Estimates for ideal, clean interfaces

We ran ML-predicted r²SCAN+rVV10 on Hf5Si3(0001) on AgScSe2(0001) (remark: this method failed a lab check: work of separation) and found that its ideal work of separation is 2.6 J/m².

We ran ML-predicted r²SCAN+rVV10 on Sr3SiO(100) on AlInAs2(100) [zincblende (110)] and found that its ideal work of separation is 0.94 J/m².

When the AgMg(110)–Ta-terminated Ta2N(10−11) interface is calculated with ML-predicted r²SCAN+rVV10 (remark: this method has passed no lab check, and failed one on pairs that react), the ideal work of separation is 2.95 J/m².

When Fm-3m ScAs(100) on P63/mmc WS2(0001) is calculated with ML-predicted r²SCAN+rVV10 (remark: this method failed a lab check: work of separation), the ideal work of separation is 0.3 J/m².

When bcc W(111) on Ni2Si(100) is calculated with ML-predicted r²SCAN+rVV10, the ideal work of separation is 5.44 J/m².

When Nb3Se4(11-20) on RbDyO2(0001) is calculated with ML-predicted r²SCAN+rVV10 (remark: this method failed a lab check: work of separation), the ideal work of separation is 0.52 J/m².

When MoC(11-20) on LaS(100) is calculated with ML-predicted r²SCAN+rVV10, the ideal work of separation is 2.07 J/m².

We ran ML-predicted r²SCAN+rVV10 on CaO(100) on ZnF2(101) and found that its ideal work of separation is 0.81 J/m².

We ran ML-predicted r²SCAN+rVV10 on AgBr(100) on FeSe2(101) and found that its ideal work of separation is 0.81 J/m².

We ran ML-predicted r²SCAN+rVV10 on Sn(100) on PtSi(100) and found that its ideal work of separation is 1.91 J/m².

We ran ML-predicted r²SCAN+rVV10 on Ta5Ge3(110) on YCo5(10-10) and found that its ideal work of separation is 4.95 J/m².

We ran ML-predicted r²SCAN+rVV10 on Re(10-11) on Zr3Te(100) and found that its ideal work of separation is 3.73 J/m².

When B13C2(0001) on LaRhO3(110) is calculated with ML-predicted r²SCAN+rVV10 (remark: this method failed a lab check: work of separation), the ideal work of separation is 4.39 J/m².

When In(101) on TaGe2(10-10) is calculated with ML-predicted r²SCAN+rVV10, the ideal work of separation is 1.85 J/m².

We ran ML-predicted r²SCAN+rVV10 on HoTe(100) on BaAg5(0001) and found that its ideal work of separation is 1.26 J/m².

We ran ML-predicted r²SCAN+rVV10 on V2GaC(0001) on LaRu2(111) and found that its ideal work of separation is 3.05 J/m².

When YbHg(111) on InF3(0001) is calculated with ML-predicted r²SCAN+rVV10 (remark: this method failed a lab check: work of separation), the ideal work of separation is 2.85 J/m².

We ran ML-predicted r²SCAN+rVV10 on P63/mmc MnBi(10-10) on P63/mmc BaAgP(10-12) (remark: this method failed a lab check: work of separation) and found that its ideal work of separation is 1.08 J/m².

When AlP(110) on Gd2Sn2O7(110) is calculated with ML-predicted r²SCAN+rVV10, the ideal work of separation is 1.2 J/m².

When the Sr(001)–YPO4(100) interface is calculated with ML-predicted r²SCAN+rVV10 (remark: this method failed a lab check: a work of adhesion's change between two substrates), the ideal work of separation is 0.76 J/m².

When Ti2N(110) on Nb(100) is calculated with ML-predicted r²SCAN+rVV10, the ideal work of separation is 3.71 J/m².

When Pnma Rb2ZnCl4(010) on R-3m RbYS2(10-14) is calculated with ML-predicted r²SCAN+rVV10, the ideal work of separation is 0.33 J/m².

We ran ML-predicted r²SCAN+rVV10 on Im-3m Nb(110) on Fd-3m LaRu2(100) and found that its ideal work of separation is 4.01 J/m².

When HfRu(110) on BaAgSb(10-12) is calculated with ML-predicted r²SCAN+rVV10 (remark: this method failed a lab check: work of separation), the ideal work of separation is 1.96 J/m².

When Ti(0001) on LaCu2(10-11) is calculated with ML-predicted r²SCAN+rVV10, the ideal work of separation is 2.91 J/m².

When I4/mcm Co2B(110) on Cmce CoGe2(111) is calculated with ML-predicted r²SCAN+rVV10, the ideal work of separation is 3.91 J/m².

We ran ML-predicted r²SCAN+rVV10 on the Al(111)–MgCO3(10−14) interface (remark: this method failed a lab check: a work of adhesion's change between two substrates) and found that its ideal work of separation is 0.37 J/m².

When P-6m2 WN(10-10) on P63/mmc Ti2AlC(0001) is calculated with ML-predicted r²SCAN+rVV10, the ideal work of separation is 4.6 J/m².

When P6/mmm YCu5(10-10) on P21/c Bi2O3(10-1) is calculated with ML-predicted r²SCAN+rVV10 (remark: this method failed a lab check: work of separation), the ideal work of separation is 1.34 J/m².

When R-3c Ni3C(01-12) on Cmcm CrB(021) is calculated with ML-predicted r²SCAN+rVV10, the ideal work of separation is 6.16 J/m².

We ran ML-predicted r²SCAN+rVV10 on Ni(100) on NbPd3(101) and found that its ideal work of separation is 5.05 J/m².

When HfN(100) on NiF2(110) is calculated with ML-predicted r²SCAN+rVV10 (remark: this method failed a lab check: work of separation), the ideal work of separation is 1.56 J/m².